crystal; symmetry; system; method; remark; IP [eV]
DyTaO4; F-43m; (100) surface, from the bulk band edges; ML-r²SCAN; 4f levels left out; 7.73
Al₄Ga₁₂In₃P₁₉; P1̄, #2; (11̄1) slab, from the bulk band edges; ML-HSE; -; 5.74